# Surrogate-model predictions for materials that may not exist (not first-principles results)

NpO₆Sr₂Tm (Fm3̄m, #225) by ML-r2SCAN meta-GGA -> modulus of rigidity 64 GPa
NbN/Si (111) metal-semiconductor junction by ML-r2SCAN meta-GGA -> interfacial energy γ 0.42 J/m²